Machine-learning estimates, not calculations

With estimated HSE06, we obtain for the Ag-on-La substitution as a nearest neighbour of Be occupying one La site in rhombohedral LaAlO3 (remark: shallow levels aren't counted) a ε(-1/-2) measured down from the conduction band edge of 4.22 eV.
Calculations on a vacancy of Ge next to interstitial Be in Ge-I with ML-predicted HSE06 yield a binding energy (Fermi level at the valence band's top) of 1.82 eV.
With surrogate HSE06, we obtain for a Ca_Si substitution beside Al substituting for Si in α-quartz SiO2 a complex binding energy for total charge +1 of 1.79 eV.
With ML-estimated HSE06, we obtain for the nearest-neighbour configuration of one K atom in an interstitial position and substitutional B on the Sc site in bixbyite Sc2O3 (remark: shallow levels aren't counted) a ε(-1/-2) referenced to the valence band edge of 5.67 eV.